Estimated by a model fitted to DFT

crystal & functional & remark & work of separation [J/m²] \\
\hline
Cr(110) on SrMoO$_4$(001) & ML-r²SCAN+rVV10 & this method failed a lab check: a work of adhesion's change between two substrates & 1.52 \\
hexagonal K$_3$Bi(10$\bar{1}$0)/orthorhombic TcP$_3$(100) junction & ML-r²SCAN+rVV10 & - & 0.68 \\
tetragonal ZnF$_2$(100)/cubic InSb(100) junction & ML-r²SCAN+rVV10 & - & 0.55 \\
monoclinic NbTe$_2$(10$\bar{1}$)/pyrochlore La$_2$Sn$_2$O$_7$(100) junction & ML-r²SCAN+rVV10 & this method failed a lab check: work of separation & 0.69 \\